Predictions of a model fitted to DFT for known or invented materials (not simulated directly)

With ML-r2SCAN meta-GGA, we obtain for SrIr2In7 [I4/mmm, no. 139] a spectral width of the hyperbolic regime of 0.000 eV.
Calculations on Sr2Mg2CrN [I4mm, no. 107] with ML-r2SCAN meta-GGA yield a spectral width of the hyperbolic regime of 0.009 eV.
With ML-r2SCAN meta-GGA, we obtain for Sr3La3Al5RuAu4 [Amm2, no. 38] a spectral width of the hyperbolic regime of 0.000 eV.
Calculations on U2Se3S [P3m1] with ML-r2SCAN+rVV10 yield a spectral width of the hyperbolic regime of 0.000 eV.
With ML-r2SCAN+rVV10, we obtain for GaScTe2 [Pmna] a spectral width of the hyperbolic regime of 0.000 eV.
With ML-r2SCAN meta-GGA, we obtain for Mg8Ge2Zn [C2/m] a spectral width of the hyperbolic regime of 0.000 eV.
With ML-r2SCAN meta-GGA, we obtain for CaRu3GaSn [P2/m, no. 10] a spectral width of the hyperbolic regime of 0.000 eV.
Calculations on ordered Mg0.75Zn0.25In3 [P4/mmm, no. 123] with ML-r2SCAN meta-GGA yield a spectral width of the hyperbolic regime of 0.000 eV.
Calculations on LaRu2Sn2B [P4/mmm] with ML-r2SCAN meta-GGA yield a spectral width of the hyperbolic regime of 0.000 eV.
With ML-r2SCAN meta-GGA, we obtain for LaMn3Cu11Ir15Pt [I4/m, no. 87] a spectral width of the hyperbolic regime of 0.000 eV.
Calculations on Y3V2In [P4/mmm, no. 123] with ML-r2SCAN meta-GGA yield a spectral width of the hyperbolic regime of 0.000 eV.
Calculations on LiEuAsS3 [P21/c, no. 14] with ML-r2SCAN meta-GGA yield a spectral width of the hyperbolic regime of 0.000 eV.
Calculations on Zr2TiZn3 [P4/mmm, no. 123] with ML-r2SCAN meta-GGA yield a spectral width of the hyperbolic regime of 0.000 eV.
With ML-r2SCAN meta-GGA, we obtain for Si5SnGeTe6 [Pm, no. 6] a spectral width of the hyperbolic regime of 0.000 eV.
With ML-r2SCAN meta-GGA, we obtain for Mo12ZnSi3 [Pmmm] a spectral width of the hyperbolic regime of 0.000 eV.
With ML-r2SCAN meta-GGA, we obtain for Ni5Zn2Ga [I4/mmm, no. 139] a spectral width of the hyperbolic regime of 0.000 eV.